Estimated by a model fitted to DFT

m-HfO2, complex of vanadium in an interstitial position and a Sr substitutional on Hf
functional: ML-predicted HSE06
binding energy (positive if they attract) (Sr_Hf(-2) + vanadium_i(+3) → Sr_Hf–vanadium_i(+1)): 1.9 eV

alpha-quartz O2Si, C-B pair (C_i–B_Si)
functional: surrogate HSE06
remark: shallow levels aren't counted
transition level below conduction band (-1/-3): 1.03 eV

ordered Hf0.5Zr0.5O2 [Pc, #7], K-Ga pair (K_Hf–Ga_Zr), atomically ordered alloy
functional: surrogate HSE06
remark: shallow levels aren't counted
transition level above valence band (-2/-4): 2.18 eV

bixbyite In2O3, Se-S pair (Se_O–S_O)
functional: ML-estimated HSE06
binding energy (positive if they attract) (S_O(+2) + Se_O(0) → S_O–Se_O(+2)): 0.68 eV

4H-CSi [P63mc, #186], N-Cd pair (N_i–Cd_C)
functional: ML-HSE06
remark: shallow levels aren't counted
transition level above valence band (+2/+1): 0.32 eV

rutile O2Ti [P42/mnm, #136], S-Hf pair (S_O–Hf_Ti)
functional: estimated HSE06
binding energy (positive if they attract) (Hf_Ti(0) + S_O(+6) → Hf_Ti–S_O(+6)): -0.04 eV

β-N4Si3, interstitial Mg diffusion, q = 0
functional: ML-predicted r²SCAN
migration barrier: 0.34 eV

diamond cubic Si [Fd-3m], S on Si's site next to interstitial Co
functional: ML-estimated HSE06
binding energy (positive if they attract) (Fermi level at mid-gap): 0.56 eV

Cu2O [Pn-3m, #224], F-Co pair (F_i–Co_i)
functional: surrogate HSE06
binding energy (positive if they attract) (between neutral defects): 2.12 eV

diamond (C), N-Be pair (N_i–Be_C)
functional: ML-predicted HSE06
binding energy (positive if they attract) (Be_C(-2) + N_i(0) → Be_C–N_i(-2)): 0.78 eV

wurtzite GaN [P63mc], B on Ga's site next to interstitial Ni
functional: ML-predicted HSE06
binding energy (positive if they attract) (Fermi level at the conduction band's bottom): 0.75 eV

zinc-blende TeZn, Mn–vacancy pair moving on the Zn sublattice, q = -2
functional: estimated r²SCAN
migration barrier: 1.34 eV